Estimates for ideal, clean interfaces

| Crystal | Functional | Remark | Result |
|---|---|---|---|
| cubic LaPd3 (110)/fcc Ag (111) | ML-predicted r2SCAN+rVV10 | - | work of separation per unit area 2.47 J/m² |
| post-perovskite CaPtO3 (010)/orthorhombic Sr2Nb2O7 (010) | ML-predicted r2SCAN+rVV10 | - | work of separation per unit area 2.05 J/m² |
| Sc(0001) on SnO2(101) (rutile structure) | ML-predicted r2SCAN+rVV10 | this method failed a lab check: a work of adhesion's change between two substrates | interface separation energy 6.82 J/m² |
| cubic LuNiSb (110)/cubic TlBr (110) | ML-predicted r2SCAN+rVV10 | - | work of separation per unit area 1.19 J/m² |